In place of calculations or measurements, all entries below give a machine-learned model's estimate of what the named method would yield. Some random noise has been added.

The ML-HSE06 prediction for the pair binding energy of the Sc interstitial in the first coordination shell of one Mo atom in place of a host Si atom in silicon (remark: all defects neutral) is about 2.06 eV.
The ML-r2SCAN+rVV10 data give the relaxed work of separation (cost per unit area of detaching the film, with the impurity on the more favourable face) for a layer of Sn(100) on a substrate of B-ended aluminium diboride-type ScB2(0001) with an amount of O equivalent to 0.92 ML sandwiched between them (remark: this method has passed no lab check, and failed one on pairs that react) as 0.9 J/m2.
Applied to an interstitial Al atom at the junction of amorphous Al0.6Hf0.4O1.7 and SiGe(001) (remark: an idealized interface; a learned potential made the glass), ML-r2SCAN gives the segregation energy (minimum dopant energy over interface sites minus its energy within the semiconductor) as -3.9 eV.
ML-HSE06 | C (Fd-3m) containing Ti substituting for C and F on the C sublattice as nearest neighbours | pair dissociation energy (energy needed to split the neutral pair into isolated neutral defects) | 4.50 eV
If ML-HSE06 is used for the BiSi2V complex in germanium, the resulting cluster binding energy (isolated neutral vacancy and dopants minus the neutral cluster) is 2.27 eV.
For the defect in silicon made by adding the Ru_i defect to the AsV complex, ML-HSE06 gives the neutral-interstitial binding energy as about 3.8 eV.
The ML-r2SCAN functional places the segregation energy per atom (most stable interface position minus a position inside the semiconductor) for Al substituting for Si at the buried interface of WGe2-covered Si(110) (remark: an idealized interface) at about -0.8 eV.
Going by ML-r2SCAN, the dopant segregation energy (positive if the dopant prefers the semiconductor interior to every interface site) for the Mn interstitial sitting between the Nb3Ge film and the Si(001) surface (remark: an idealized interface) should be -2.6 eV.
Note on the first-neighbour pair formed by Ge occupying one Zn site and Br on the O sublattice in wurtzite ZnO (remark: all defects neutral): defect-defect binding energy with ML-HSE06 is -1.26 eV.
Question: For InP (F-43m) with Cl on the P sublattice sitting right next to interstitial Ta, what is the association energy (energy released on pairing, with all species neutral) in ML-HSE06? Answer: 0.9 eV.
Entry for B substituting for Si at the interface that Si(110) forms with Na (remark: an idealized interface): ML-r2SCAN segregation energy per dopant atom = about -0.2 eV.
Here the neutral-state binding energy for one As atom in place of a host W atom adjacent to F occupying one Se site in monolayer WSe2 is given by ML-HSE06 as about 2.6 eV.
For the relaxed work of separation (cost per unit area of detaching the film, with the impurity on the more favourable face) for Al(111) on calcium hexaboride-type YB6(111) with F impurities at 9.2e14 cm⁻² where the two meet (remark: this method has passed no lab check, and failed one on pairs that react), the ML-r2SCAN+rVV10 value is 1.0 J/m².
Applied to a single Zn atom replacing Ge next to an extra S atom between lattice sites in SiGe, ordered as zinc blende (the real alloy is random), ML-HSE06 gives the pair dissociation energy (energy needed to split the neutral pair into isolated neutral defects) as about 1.19 eV.
The ML-HSE06 result for the defect-defect binding energy of a defect pair in bulk 2H-WS2 with substitutional Cl on the S site next to the Bi-on-S substitution (remark: all defects neutral) is 0.7 eV.
Checked the ML-r2SCAN segregation energy (final minus initial energy as the dopant leaves the semiconductor interior for the best interface site) for the MgIn/Si(001) interface with one vanadium atom in an interstitial position (remark: an idealized interface) and got -1.43 eV.
Based on ML-r2SCAN, the segregation energy (dopant energy at the best interface site minus that inside the semiconductor) for an interstitial Pt atom at the buried interface of LaGe-covered Ge(001) (remark: an idealized interface) is estimated at -2.7 eV.
Checked the ML-r2SCAN dopant segregation energy for the Be-on-Ge substitution placed at the Sc-on-Ge(001) interface (remark: an idealized interface) and got -1.7 eV.
